Surrogate-model predictions

Crystal  Functional  Remark  Work of separation [J/m²]
CuZn(110)/TiB(210) (FeB type) stack  estimated r2SCAN+rVV10  this method has passed no lab check, and failed one on pairs that react  3.4
Pnma Fe3C(010) on P2_12_12_1 GeF2(101)  estimated r2SCAN+rVV10  this method failed a lab check: work of separation  1.8
P21212 Pd7Se4(100) on Pbcn Rh2O3(100)  estimated r2SCAN+rVV10  this method failed a lab check: work of separation  1.9
Fm-3m HfC(100) on I4_1md NbAs(103)  estimated r2SCAN+rVV10  -  1.6